Estimated by a model fitted to DFT

| Compound | Theory | Remark | Ideal work of separation [J/m^2] |
|---|---|---|---|
| Fm-3m Co2MnGa(100) on Pca21 Bi2MoO6(110) | ML-estimated r2SCAN+rVV10 | this method failed a lab check: work of separation | 1.9 |
| P-6m2 WC(11-20) on P4/mmm NbRu(110) | ML-estimated r2SCAN+rVV10 | - | 5.1 |